Predictions of a model fitted to DFT for real and hypothetical materials (not calculations):

## NaNiCo₃O₈ (C2/m)
ML-r²SCAN + spin-orbit coupling results
coefficient α of the SOC-induced valence-band spin splitting: 0.0000 eV Å

## Na2CaTa2BiO12 (P1)
ML-r²SCAN + spin-orbit coupling results
coefficient α of the SOC-induced valence-band spin splitting: 0.1026 eV Å

## Rb₂CuBr₇ (I4/mmm)
ML-r²SCAN + spin-orbit coupling results
coefficient α of the SOC-induced valence-band spin splitting: 0.0000 eV Å

## C₁₁H₁₈F₃PO₃ (P2₁/m)
ML-r²SCAN + spin-orbit coupling results
coefficient α of the SOC-induced valence-band spin splitting: 0.0000 eV Å

## Ba₂OTe (P4/nmm)
ML-r²SCAN + spin-orbit coupling results
coefficient α of the SOC-induced valence-band spin splitting: 0.0000 eV Å

## K₃SnOF₅ (P2₁)
ML-r²SCAN + spin-orbit coupling results
coefficient α of the SOC-induced valence-band spin splitting: 0.0523 eV Å

## yttrium orthoborate (P2₁/m)
ML-r²SCAN + spin-orbit coupling results
coefficient α of the SOC-induced valence-band spin splitting: 0.0000 eV Å

## calcium phosphinate (C2/c)
ML-r²SCAN + spin-orbit coupling results
coefficient α of the SOC-induced valence-band spin splitting: 0.0000 eV Å

## Co₅H₄C₅N₄F₈ (P1̄)
ML-r²SCAN + spin-orbit coupling results
coefficient α of the SOC-induced valence-band spin splitting: 0.0000 eV Å

## Y₁₄Te₁₃Se₈ (R3̄)
ML-r²SCAN + spin-orbit coupling results
coefficient α of the SOC-induced valence-band spin splitting: 0.0000 eV Å

## InLaS₃ (Cmcm)
ML-r²SCAN + spin-orbit coupling results
coefficient α of the SOC-induced valence-band spin splitting: 0.0000 eV Å

## gallium orthovanadate (C2/m)
ML-r²SCAN + spin-orbit coupling results
coefficient α of the SOC-induced valence-band spin splitting: 0.0000 eV Å